Machine-learning estimates for possibly hypothetical materials (not simulated directly):

ML-r²SCAN+rVV10 with HSE06 band edges gives P3121 Te(10-10) on Fm-3m HfO2(111) a valence-band offset (Te minus HfO2) of 3.01 eV.
ML-r²SCAN+rVV10 with HSE06 band edges gives rhombohedral Bi2Te2Se(0001) on top of cubic Si(110) a valence-band offset (Bi2Te2Se minus Si) of -0.18 eV.
ML-r²SCAN+rVV10 with HSE06 band edges gives rhombohedral InSe(0001) on top of cubic La2O3(110) a valence-band offset (InSe minus La2O3) of -0.13 eV.
ML-r²SCAN+rVV10 with HSE06 band edges gives Fm-3m PrN(100) on P63mc ZnO(0001)A, fit 2 (remark: 4f levels left out) a valence-band offset (PrN minus ZnO) of 1.85 eV.
ML-r²SCAN+rVV10 with HSE06 band edges predicts that orthorhombic Sr2Ge(001) on top of tetragonal AgLaOS(001), fit 2 has a valence-band offset (Sr2Ge minus AgLaOS) of 1.59 eV.
ML-r²SCAN+rVV10 with HSE06 band edges gives rhombohedral GeTe(11-20) on top of tetragonal Ga2AsP(100) [zincblende (110)] a valence-band offset (GeTe minus Ga2AsP) of 0.55 eV.
ML-r²SCAN+rVV10 with HSE06 band edges predicts that monoclinic HfO2(10-1) on top of tetragonal CuGaS2(110) has a valence-band offset (HfO2 minus CuGaS2) of -2.53 eV.
ML-r²SCAN+rVV10 with HSE06 band edges gives Cmce LaOS(201) on R-3c Ga2O3(01-12) a valence-band offset (LaOS minus Ga2O3) of 3.08 eV.